Surrogate-model predictions

compound	functional	remark	W_sep [J m⁻²]
film of PdCoO2(0001) (R-3m) on TiIr3(111) (Pm-3m)	ML-estimated r²SCAN+rVV10	-	5.7
I41/amd YSi2(001) on Pm-3m ScRh3(111)	ML-estimated r²SCAN+rVV10	-	3.9
film of TaN(100) (Fm-3m) on WB(001) (I4_1/amd)	ML-estimated r²SCAN+rVV10	-	4.5
film of Rh(111) (Fm-3m) on MgPd(111) (Pm-3m)	ML-estimated r²SCAN+rVV10	-	3.4
Im-3m Na(100) on Pnma Ni2Ge(100)	ML-estimated r²SCAN+rVV10	-	1.4
film of GaAs(110) (F-43m) on Li2Te(111) (Fm-3m)	ML-estimated r²SCAN+rVV10	-	0.4
film of PtIn2(110) (Fm-3m) on TiSb2(101) (I4/mcm)	ML-estimated r²SCAN+rVV10	-	1.7
film of TiN(100) (Fm-3m) on Sb2TeSe2(0001) (R3m)	ML-estimated r²SCAN+rVV10	this method failed a lab check: work of separation	0.6
Pm-3m TmIn3(111) on I4/mcm Ni2B(101)	ML-estimated r²SCAN+rVV10	-	3.1
film of NiAl(110) (Pm-3m) on LaCuOSe(100) (P4/nmm)	ML-estimated r²SCAN+rVV10	this method failed a lab check: work of separation	1.6
CoSi(001) covered by Pd(001)	ML-estimated r²SCAN+rVV10	this method has passed no lab check, and failed one on pairs that react	3.9
film of Nb5Se4(110) (I4/m) on ZrSi(001) (Cmcm)	ML-estimated r²SCAN+rVV10	-	1.6